Machine-learning estimates for materials that may not exist (not simulated directly)

compound & functional & density [g/cm³] \\
\hline
melt-quenched amorphous Se73Ga17Si10 & an ML model of a learned potential & 4.00 \\
amorphous Si69Ta21Al10 oxynitride with 36% N & an ML model of a learned potential & 3.90 \\
amorphous Sb63Ta37 oxynitride with 34% N & an ML model of a learned potential & 6.05 \\
amorphous Si14Sb15Te59Se12 & an ML model of a learned potential & 5.02 \\
melt-quenched amorphous Te35Sb25As23Se17 & an ML model of a learned potential & 5.48 \\
melt-quenched amorphous Si0.62La0.38O1.16N0.43 & an ML model of a learned potential & 4.31 \\
melt-quenched amorphous Ta0.51Si0.37Al0.12O1.21N0.65 & an ML model of a learned potential & 5.53 \\
melt-quenched amorphous Si0.89Sc0.11O1.75N0.13 & an ML model of a learned potential & 2.38 \\
melt-quenched amorphous Al2O3-Y2O3-SiO2 (molar ratio 41:23:36.1) & an ML model of a learned potential & 3.48 \\
melt-quenched amorphous Si0.7Al0.24Y0.06O1.17N0.45 & an ML model of a learned potential & 2.80 \\
melt-quenched amorphous Te54Ge22Se15Si5Ga4 & an ML model of a learned potential & 4.93 \\
melt-quenched amorphous Te68Sb15Se10Ga7 & an ML model of a learned potential & 5.74 \\